| crystal | symmetry | case | functional | remark | result |
|---|---|---|---|---|---|
| Sr3Si2As4 | No. 15 | Ge_As | ML-r²SCAN+rVV10 with HSE06 band edges | further charges may be stable | acceptor ionization energy (-/0) 0.79 eV |
| Al0.5625Ga0.4375As0.6875Sb0.3125/Al0.125Ga0.875As0.8125Sb0.1875, coherently strained to (001)-oriented In0.25Al0.75As0.25P0.75 | - | - | ML-HSE06+SOC | this method failed a lab check | ΔE_c (Al0.125Ga0.875As0.8125Sb0.1875 relative to Al0.5625Ga0.4375As0.6875Sb0.3125) -0.08 eV |